Estimated by a model fitted to DFT

P4/mmm NbRu(101) on Pm-3m Ba3SnO(111); ML-predicted r²SCAN+rVV10; ideal work of separation: 2.15 J/m^2
Pm-3m YPd3(111) on Pm-3m Ti3InN(100); ML-predicted r²SCAN+rVV10; ideal work of separation: 2.93 J/m^2
NbGe2 (10-11) [P6222] deposited on LaRu2 (111) [Fd-3m]; ML-predicted r²SCAN+rVV10; ideal work of separation: 3.1 J/m^2
Sb2Se3 (100) [Pnma] deposited on LaInO3 (100) [Pnma]; ML-predicted r²SCAN+rVV10; ideal work of separation: 0.62 J/m^2
Ca(001) on Ti-ended Ti2SC(0001) (211 MAX structure); ML-predicted r²SCAN+rVV10 (remark: this method has passed no lab check, and failed one on pairs that react); ideal work of separation: 1.88 J/m^2
PaN (100) [Fm-3m] deposited on MgCN2 (01-12) [R-3m]; ML-predicted r²SCAN+rVV10 (remark: this method failed a lab check: work of separation); ideal work of separation: 0.93 J/m^2
Re (0001) [P63/mmc] deposited on W5Si3 (110) [I4/mcm]; ML-predicted r²SCAN+rVV10; ideal work of separation: 5.48 J/m^2
Ti3B4 (001) [Immm] deposited on TiSb2 (110) [I4/mcm]; ML-predicted r²SCAN+rVV10; ideal work of separation: 2.46 J/m^2
ScSi (010) [Cmcm] deposited on Tc (10-10) [P63/mmc]; ML-predicted r²SCAN+rVV10; ideal work of separation: 3.43 J/m^2
CaCd2As2 (0001) [P-3m1] deposited on BN (0001) [P63/mmc]; ML-predicted r²SCAN+rVV10; ideal work of separation: 0.35 J/m^2
CdS (10-10) [P63mc] deposited on CsICl2 (10-11) [R-3m]; ML-predicted r²SCAN+rVV10; ideal work of separation: 0.41 J/m^2
NiTe2 (0001) [P-3m1] deposited on BaZnO2 (10-10) [P3121]; ML-predicted r²SCAN+rVV10 (remark: this method failed a lab check: work of separation); ideal work of separation: 0.66 J/m^2
Y2Si2O7 (110)/Rh (111) interface; ML-predicted r²SCAN+rVV10 (remark: this method failed a lab check: a work of adhesion's change between two substrates); ideal work of separation: 1.14 J/m^2
Pt2Te3 (0001) [R-3m] deposited on Au (100) [Fm-3m]; ML-predicted r²SCAN+rVV10; ideal work of separation: 1.16 J/m^2
YAg (100) [Pm-3m] deposited on Mg3NF3 (100) [Pm-3m]; ML-predicted r²SCAN+rVV10 (remark: this method failed a lab check: work of separation); ideal work of separation: 1.21 J/m^2
Nb5Te4 (100) [I4/m] deposited on Zr2Se (110) [Pnnm]; ML-predicted r²SCAN+rVV10; ideal work of separation: 1.13 J/m^2
TiN (100) [Fm-3m] deposited on TaN (11-20) [P-6m2]; ML-predicted r²SCAN+rVV10; ideal work of separation: 3.4 J/m^2
Nb3Ge (110) [Pm-3n] deposited on SrZrN2 (10-14) [R-3m]; ML-predicted r²SCAN+rVV10 (remark: this method failed a lab check: work of separation); ideal work of separation: 2.07 J/m^2
C54-type TiSi2 (111)/AgMg (110) interface; ML-predicted r²SCAN+rVV10 (remark: this method has passed no lab check, and failed one on pairs that react); ideal work of separation: 1.61 J/m^2
YCu5 (10-10) [P6/mmm] deposited on BaMg2Sb2 (0001) [P-3m1]; ML-predicted r²SCAN+rVV10 (remark: this method failed a lab check: work of separation); ideal work of separation: 1.48 J/m^2
Hf3AlN (010) [Cmcm] deposited on CoPt (100) [P4/mmm]; ML-predicted r²SCAN+rVV10; ideal work of separation: 4.85 J/m^2
Li(110) on MgWO4(−111) (wolframite structure); ML-predicted r²SCAN+rVV10 (remark: this method failed a lab check: a work of adhesion's change between two substrates); ideal work of separation: 1.68 J/m^2
Ta2Si (101) [I4/mcm] deposited on Co2B (101) [I4/mcm]; ML-predicted r²SCAN+rVV10; ideal work of separation: 4.79 J/m^2
PrPt2 (100) [Fd-3m] deposited on BaO2 (001) [I4/mmm]; ML-predicted r²SCAN+rVV10 (remark: this method failed a lab check: work of separation); ideal work of separation: 2.11 J/m^2